Fd-3m YPt2(111) on Fm-3m Ir(111); ML-r2SCAN+rVV10 (remark: this method failed a lab check); interfacial work of separation 4.41 J m⁻²
BiOBr monolayer/Ta (111); ML-r2SCAN+rVV10; work of separation without relaxation 0.83 J m⁻²
B2 CoSc, (110) surface plane; ML-RPBE; energy of nitrogen adsorption with the revised Perdew–Burke–Ernzerhof (RPBE) functional -1.47 eV
Cu2NbO24P6Ti3 (space group P1, #1); ML-r2SCAN+U; hole mass 29.3 m_e
CaCuO3Sr (space group C2/m, #12); ML-G0W0 with spin-orbit coupling; predicted energy band gap 2.73 eV
F3RbTl (space group Fm-3m, #225), (100) surface plane; ML-r2SCAN+rVV10; surface formation energy 0.28 J m⁻²
HfO6Se2 (space group R3, #146), (10-11) surface plane; ML-r2SCAN+rVV10; ionisation energy 6.81 eV
Pm-3m Fe4N (110) on top of I41/amd ScVO4 (101); ML-r2SCAN+rVV10 with HSE06 band edges (remark: this method failed a lab check); n-type Schottky barrier height 0.42 eV
LaS6Sn2Te3Y4 (space group P4/m, #83); ML-r2SCAN; ħω_p 2.42 eV
Si (001) covered by LaIr5, with As segregated at the interface; ML-r2SCAN with HSE06 band edges (remark: this method failed a lab check); n-type Schottky barrier height 0.44 eV
Ba9Be2P12Sb4Sc6 (space group P-3m1, #164); ML-r2SCAN; predicted energy band gap 0.00 eV
Co3Cr on SiO2; ML-r2SCAN (remark: a learned potential made the glass; this method failed a lab check); gate electrode EWF 4.22 eV